Yb₂Sc₂Si₃ in Cmcm
functional: ML-r²SCAN
C13: 46 GPa

Fm-3m Al(111) on I41/amd Mo2N(001)
functional: ML-r²SCAN+rVV10
work function of Al minus that of Mo₂N: 0.39 eV